Surrogate-model predictions

{"formula": "Fm-3m Ag(111) on P-3m1 Li2CeP2(10-11)", "xc": "surrogate r2SCAN+rVV10", "remark": "this method failed a lab check: work of separation", "work of separation (WoS) [J/m²]": 1.21}
{"formula": "Fm-3m Rh(111) on I4/mmm Th2N2Te(101)", "xc": "surrogate r2SCAN+rVV10", "remark": "this method failed a lab check: work of separation", "work of separation (WoS) [J/m²]": 1.72}
{"formula": "cubic RbF(100)/orthorhombic InGaN₂(100) [wurtzite (11-20)] interface", "xc": "surrogate r2SCAN+rVV10", "work of separation (WoS) [J/m²]": 0.97}
{"formula": "Pbam Y4C5(110) on I4/mmm SrGa4(101)", "xc": "surrogate r2SCAN+rVV10", "work of separation (WoS) [J/m²]": 1.59}